Surrogate-model predictions for materials that may not exist (not first-principles results):

ML-r²SCAN+rVV10 run on monolayer MoS2 on VN(100) finished: unrelaxed interfacial cleavage energy = 0.7 J m-2
ML-r²SCAN+rVV10 run on Cd(0001)–1L ZrSe₂ interface finished: unrelaxed interfacial cleavage energy = 0.6 J m-2
ML-r²SCAN+rVV10 run on Ir(111)–1L phosphorene interface finished: unrelaxed interfacial cleavage energy = 3.4 J m-2
ML-r²SCAN+rVV10 run on PdTe₂–1L WSi₂N₄ interface finished: unrelaxed interfacial cleavage energy = 0.3 J m-2
ML-r²SCAN+rVV10 run on TiN(100)–1L α-In₂Se₃ (tetrahedral In down) interface finished: unrelaxed interfacial cleavage energy = 0.6 J m-2
ML-r²SCAN+rVV10 run on Ta₂Se–1L WSi₂N₄ interface finished: unrelaxed interfacial cleavage energy = 0.3 J m-2
ML-r²SCAN+rVV10 run on TiN(100)–1L PtSe₂ interface finished: unrelaxed interfacial cleavage energy = 1.0 J m-2
ML-r²SCAN+rVV10 run on NbSe₂–1L WS₂ interface finished: unrelaxed interfacial cleavage energy = 0.3 J m-2
ML-r²SCAN+rVV10 run on Ni(100)–1L MoSe₂ interface finished: unrelaxed interfacial cleavage energy = 1.4 J m-2
ML-r²SCAN+rVV10 run on monolayer HfSe2 on Hf(10-10) finished: unrelaxed interfacial cleavage energy = 2.0 J m-2
ML-r²SCAN+rVV10 run on NiSi₂(111)–1L α-In₂Se₃ (tetrahedral In down) interface finished: unrelaxed interfacial cleavage energy = 0.3 J m-2
ML-r²SCAN+rVV10 run on CuZn(110)–1L Sb₂Te₃ interface finished: unrelaxed interfacial cleavage energy = 0.8 J m-2
ML-r²SCAN+rVV10 run on Ni(111)–1L PdSe₂ interface finished: unrelaxed interfacial cleavage energy = 2.6 J m-2
ML-r²SCAN+rVV10 run on NbC(100)–1L BiOBr interface finished: unrelaxed interfacial cleavage energy = 0.5 J m-2
ML-r²SCAN+rVV10 run on AuIn₂(111)–1L HfSe₂ interface finished: unrelaxed interfacial cleavage energy = 0.5 J m-2
ML-r²SCAN+rVV10 run on NiAl(110)–1L SnS interface finished: unrelaxed interfacial cleavage energy = 1.1 J m-2
ML-r²SCAN+rVV10 run on monolayer WSi2N4 on TiTe2 finished: unrelaxed interfacial cleavage energy = 0.3 J m-2
ML-r²SCAN+rVV10 run on ZrSiSe–1L SnSe₂ interface finished: unrelaxed interfacial cleavage energy = 0.2 J m-2
ML-r²SCAN+rVV10 run on Ru(10-11)–1L Sb₂Te₃ interface finished: unrelaxed interfacial cleavage energy = 3.0 J m-2
ML-r²SCAN+rVV10 run on Au(100)–1L ZrS₂ interface finished: unrelaxed interfacial cleavage energy = 0.7 J m-2
ML-r²SCAN+rVV10 run on HfN(100)–1L WS₂ interface finished: unrelaxed interfacial cleavage energy = 1.3 J m-2
ML-r²SCAN+rVV10 run on Rh(100)–1L BiOBr interface finished: unrelaxed interfacial cleavage energy = 0.8 J m-2
ML-r²SCAN+rVV10 run on Mo(110)–1L SnSe interface finished: unrelaxed interfacial cleavage energy = 3.8 J m-2
ML-r²SCAN+rVV10 run on ZrC(100)–1L GeSe interface finished: unrelaxed interfacial cleavage energy = 1.0 J m-2
ML-r²SCAN+rVV10 run on monolayer ZrSe2 on Ag(111) finished: unrelaxed interfacial cleavage energy = 0.8 J m-2
ML-r²SCAN+rVV10 run on Mg(0001)–1L MoSSe (Se side down) interface finished: unrelaxed interfacial cleavage energy = 0.5 J m-2
ML-r²SCAN+rVV10 run on Co(10-10)–1L SnO interface finished: unrelaxed interfacial cleavage energy = 1.6 J m-2
ML-r²SCAN+rVV10 run on TiN(110)–1L ZrSe₂ interface finished: unrelaxed interfacial cleavage energy = 1.5 J m-2
ML-r²SCAN+rVV10 run on monolayer α-In2Se3 (tetrahedral In down) on Zn(0001) finished: unrelaxed interfacial cleavage energy = 0.3 J m-2
ML-r²SCAN+rVV10 run on monolayer phosphorene on VSe2 finished: unrelaxed interfacial cleavage energy = 0.3 J m-2
ML-r²SCAN+rVV10 run on monolayer MoS2 on ZrN(100) finished: unrelaxed interfacial cleavage energy = 1.3 J m-2
ML-r²SCAN+rVV10 run on RhTe₂–1L ZrS₂ interface finished: unrelaxed interfacial cleavage energy = 0.3 J m-2